# Values estimated by a neural network for real and hypothetical materials (not simulated directly)

## P-3m1 PtSe2(0001) on P21 HfZrO4(001) [ferroelectric hafnia (100)]
ML-r2SCAN+rVV10 with HSE06 band edges results
remark: this method failed a lab check
φBp: 3.50 eV

## cubic LaZn(111)/rhombohedral InSe(0001) stack
ML-r2SCAN+rVV10 with HSE06 band edges results
remark: this method failed a lab check
φBp: 0.52 eV

## tetragonal SrGa4(101)/cubic C(100) stack
ML-r2SCAN+rVV10 with HSE06 band edges results
remark: this method failed a lab check
φBp: 1.02 eV

## hexagonal TaS2(0001)/β-ZrMo2O8(001) stack
ML-r2SCAN+rVV10 with HSE06 band edges results
remark: this method failed a lab check
φBp: 2.82 eV

## cubic LaZn(100)/orthorhombic Sr2In2O5(100) stack
ML-r2SCAN+rVV10 with HSE06 band edges results
remark: this method failed a lab check
φBp: 2.53 eV

## cubic CoGa(110)/tetragonal HfO2(001) stack
ML-r2SCAN+rVV10 with HSE06 band edges results
remark: this method failed a lab check
φBp: 4.46 eV

## δ-Ni2Si(001)/wolframite InNbO4(010) stack
ML-r2SCAN+rVV10 with HSE06 band edges results
remark: this method failed a lab check
φBp: 3.89 eV

## P42/mnm RuO2(101) on Fm-3m PbTe(100), fit 2
ML-r2SCAN+rVV10 with HSE06 band edges results
remark: this method failed a lab check
φBp: 0.29 eV